| crystal | space group | case | method | defect formation enthalpy ΔH_f [eV] |
|---|---|---|---|---|
| InAlN2 | Pmc21 | neutral In vacancy, In-rich | ML-r²SCAN | 6.0 |
| Na2SbVO5 | Fmmm, No. 69 | neutral oxygen monovacancy (v_O), under oxygen-rich conditions | ML-r2SCAN+U | 3.7 |